Estimated by a model fitted to DFT

Formula	Case	Functional	Migration barrier [eV]
corundum aluminum(III) oxide	diffusion of interstitial niobium, charge state +5	ML-estimated HSE06 hybrid DFT	4.68